A fitted model's guesses for materials that may not exist:

| Formula | Space group | Case | Theory | Remark | Result |
|---|---|---|---|---|---|
| amorphous Si₀.₄₄Y₀.₃₇Sc₀.₁₉O₀.₉₃₃N₀.₅₂₅ | - | - | an ML model of a learned potential | - | density 4.00 g/cm³ |
| Bi₂TeS₂ | R3m | F(Te) defect | ML-r²SCAN+rVV10 with HSE06 band edges | further charges may be stable | transition level above valence band (+1/0) 1.16 eV |
| BeAl2SiN4 | Pc | - | ML-DD-RSH-CAM | - | estimated band gap 7.43 eV |
| Ca₄Bi₂O(001)/SrO(100) heterointerface | - | - | ML-r²SCAN+rVV10 with HSE06 band edges | - | valence offset (film less substrate) 3.43 eV |